Within ML-r2SCAN, paired Pt-on-Sr and Sr-on-Pt antisites in Pt2Sr13 (space group #2) (charge: 0) is found to have a defect formation energy E_form of a closely spaced antisite pair of 2.73 eV.
V_Li (q = 0) in LiCa2Pd2Ru7Rh4 (space group #156) (Li-rich) was studied in ML-r2SCAN, where its formation energy equals 1.40 eV.
Within ML-HSE06, CaSn2GeTe4 (space group P2/m) is found to have an ion-clamped dielectric constant of 23.8.
Within ML-r2SCAN with HSE06's shift, Te-As-S glass (20 at.% As and 19 at.% S, balance Te) (remark: a learned potential made the glass; this method failed a lab check) is found to have a predicted optical band gap E_g from the Tauc plot of 0.68 eV.
Within ML-r2SCAN, crystalline Ru3Al in contact with amorphous Al2O3, with 4.5 O/nm² at the interface (remark: a learned potential made the glass) is found to have an unrelaxed W_sep of 1.91 J m-2.
Within ML-HSE06, LiHfNi5O10 (space group #2) is found to have a predicted E_gap of 1.75 eV.
Sr3Pd in contact with amorphous ZrO2 was studied in ML-r2SCAN (remark: a learned potential made the glass; this method failed a lab check), where its EWF equals 3.53 eV.
Within ML-r2SCAN+rVV10, I41/a HfGeO4(001) on C2/m Ga4GeO8(20-1) (remark: this method failed a lab check) is found to have a work of separation of 0.74 J m-2.
Within ML-HSE06 with spin–orbit coupling, the Ge–AlAs0.875P0.125 heterointerface (substrate: GaAs(001)) (remark: this method failed a lab check) is found to have a VBO (Ge − AlAs0.875P0.125) of 1.29 eV.
Within ML-r2SCAN with HSE06 band edges, Si(111) with a Hf2Pd overlayer (remark: this method failed a lab check) is found to have an electron barrier height of 0.33 eV.
Al6N5 (space group #14) was studied in ML-r2SCAN, where its formation energy equals -1.31 eV atom⁻¹.
Within ML-r2SCAN, Ca4Rh7Ge6 (space group #65) is found to have a shear modulus of 64 GPa.